Machine-learning estimates for known or invented materials.

ML-DD-RSH-CAM run on dialuminium titanium pentaoxide [Cmcm, no. 63], Y atom occupying an Al lattice site (Y_Al) (remark: further charges may be stable) finished: acceptor level (0/-) below E_c = 0.46 eV
ML-r2SCAN with HSE06 band edges run on RaMo4O8(LiO4)2 [I-42m, no. 121], N atom occupying an O lattice site (N_O) (remark: further charges may be stable) finished: acceptor level (0/-) below E_c = 1.97 eV
ML-DD-RSH-CAM run on chromic sulfide [R-3, no. 148], vacant S site (Vac_S) (remark: further charges may be stable) finished: acceptor level (0/-) below E_c = 0.24 eV
ML-r2SCAN with HSE06 band edges run on ordered GaAs0.5P0.5 [R3m, no. 160], C atom occupying a P lattice site (C_P) (remark: further charges may be stable) finished: acceptor level (0/-) below E_c = 1.82 eV
ML-r2SCAN with HSE06 band edges run on InGa2CoN4 [Cm, no. 8], N on the In site (N_In) (remark: further charges may be stable) finished: acceptor level (0/-) below E_c = 0.25 eV
ML-HSE06 run on ordered BeSiAs1.5P0.5 [C2, no. 5], Al atom occupying a Si lattice site (Al_Si) (remark: further charges may be stable) finished: acceptor level (0/-) below E_c = 1.55 eV
ML-HSE06 run on diantimony trisulfide [C2/m, no. 12], Te atom occupying a Sb lattice site (Te_Sb) (remark: further charges may be stable) finished: acceptor level (0/-) below E_c = 0.59 eV
ML-HSE06 run on RaC2O2N2 [R3c, no. 161], vacant N site (Vac_N) (remark: further charges may be stable) finished: acceptor level (0/-) below E_c = 1.11 eV
ML-r2SCAN+rVV10 with HSE06 band edges run on CdAl4As4S [P1], As on Cd's site (remark: further charges may be stable) finished: acceptor level (0/-) below E_c = 0.83 eV
ML-HSE06 run on Sr6CaHf(BO3)6 [R-3, no. 148], Nb atom occupying a Hf lattice site (Nb_Hf) (remark: further charges may be stable) finished: acceptor level (0/-) below E_c = 2.16 eV
ML-r2SCAN with HSE06 band edges run on rubidium magnesium trifluoride [Pm-3m, no. 221], F self-interstitial (F_i) (remark: further charges may be stable) finished: acceptor level (0/-) below E_c = 6.00 eV
ML-HSE06 run on ordered CuGa0.5Al0.5Te2 [I-4, no. 82], Mn atom occupying a Te lattice site (Mn_Te) (remark: further charges may be stable) finished: acceptor level (0/-) below E_c = 1.09 eV